The oxygen vacancy in Hf2TeO6 (#14) (Δμ at the growth limit of lowest defect ΔH_f) was studied in ML-r²SCAN with HSE06 band edges (remark: further charges may be stable), where its energy of defect formation with the Fermi level at the gap centre equals 2.0 eV.
The neutral tellurium vacancy in MgBe3Te4 (#115) (Te-rich limit) was studied in ML-r²SCAN+rVV10, where its formation enthalpy equals 3.8 eV.